Estimates, from a fitted model

Columns: ML-estimated band gap [electron volts]; ML-estimated Debye temperature [K]; ML-estimated thermal conductivity k [W/(cm K)]; ML-estimated Young's modulus [GPa]; ML-estimated formation enthalpy [eV/atom]
Ba0.92Sr0.08O | 4.19 290 0.0136 90 -2.9
Sr2CdSe0.8S0.2O6 | 4.04 370 0.0177 110 -2.2
KSn2P3 | 1.35 260 0.0308 50 -0.31
GaSn2Bi3Se8 | 0.67 180 0.0058 49 -0.44
Cd0.2Cu1.8O | 2.04 200 0.0255 37 -0.60
RbPMgSe3 | 2.46 190 0.0099 31 -1.0
Y1.23In0.77O3 | 4.12 450 0.078 170 -3.2
Tl2Cu2SnTe2S2 | 0.83 170 0.0073 41 -0.31
Dy1.2Tb0.8S3 | 2.32 290 0.0150 100 -2.3
V0.08Pr1.92Fe2Se2O3 | 1.49 290 0.0236 110 -2.2
LiEuAsS4 | 1.74 240 0.0134 41 -1.2
HgSe0.01S0.99 | 1.60 150 0.0091 36 -0.27
Nd0.9Gd0.1YO3 | 5.44 440 0.0220 180 -3.8
Er0.96Hf0.04Ni0.96Sb | 0.19 320 0.0323 150 -1.0
CsHgSbTe3 | 0.99 110 0.00323 22 -0.45
Zr3Pd3As4 (I-43d, #220) | 0.51 300 0.0329 150 -1.0
H2SiS3 | 4.46 240 0.0408 17 -0.51
TlBiTe2.95S0.05 | 0.32 130 0.00452 36 -0.20
Pb2Mn4O9F2 | 1.70 370 0.0191 130 -1.9
CoCsInTe3 | 1.06 130 0.0076 25 -0.59
Cs3Ta3Mn2S6O25 | 3.38 290 0.0183 61 -2.1
BaAg2Si0.2Sn0.8S4 | 1.88 200 0.00492 43 -0.9
TlSc0.95Al0.05Se2O8 | 4.33 270 0.0177 52 -1.5
K2CeAg3O4 | 2.21 230 0.0134 55 -1.6
Zn2Te0.98MoSe0.02O7 (P2_1, #4) | 4.09 300 0.0134 62 -1.7
PrSc2.7Fe0.3O6 | 3.13 560 0.0340 210 -3.7
Ga(BrO3)3 | 4.85 260 0.0194 44 -0.33
SrGeCuS3 | 2.45 290 0.0099 66 -1.1
Ca2AsN3 | 3.21 510 0.070 150 -0.8
Ba0.46Ca0.54O | 5.20 400 0.0322 130 -3.1
Eu(AlS2)2 | 2.98 300 0.0195 62 -1.8
Ba2Ho0.7In1.3O5 | 3.62 320 0.0165 120 -2.8